ML-DFT-HSE06 predicts that KBeAs in Pnma has a predicted band-gap energy of 2.34 eV.
ML-DFT-HSE06 predicts that a (100)-oriented surface of monoclinic GeTeS in P21/c (from the bulk band edges) has a valence band maximum below the vacuum level of 5.71 eV.
ML-r2SCAN+rVV10 with HSE06 band edges gives Pb(001) on YF3(001) (β-YF3 structure) an electron injection barrier of 4.23 eV.
ML-DFT-r2SCAN predicts that tetragonal LaCu6Zn2 in P4/mmm has an E_f of -0.13 eV/atom.